## MnTe2O5 (110) surface [C2/c, monoclinic], from the bulk band edges
ML-HSE06 results
E_vac − E_VBM: 5.57 eV

## Fr2CdTe2 [Ibam], (100) surface, from the bulk band edges
ML-r2SCAN+rVV10 results
E_vac − E_VBM: 3.69 eV

## ordered CaMg3Mo1.5W0.5O10 (010) surface [P-1, triclinic], from the bulk band edges
ML-HSE06 results
E_vac − E_VBM: 7.96 eV

## Sr2CaWO6 [I4/m], (112) surface, from the bulk band edges
ML-HSE06 results
E_vac − E_VBM: 7.04 eV

## Sr2UO2(AsO4)2 [P-1], (01-1) surface, from the bulk band edges
ML-r²SCAN results
E_vac − E_VBM: 7.55 eV

## SrSbF7 (001) surface [P2_1/m, monoclinic], from the bulk band edges
ML-r²SCAN results
E_vac − E_VBM: 10.17 eV

## AgBSe2 [P-1], (001) surface, from the bulk band edges
ML-HSE06 results
E_vac − E_VBM: 5.75 eV

## SnCaSrO4 (10-1) surface [P2_1/m, monoclinic], from the bulk band edges
ML-HSE06 results
E_vac − E_VBM: 5.68 eV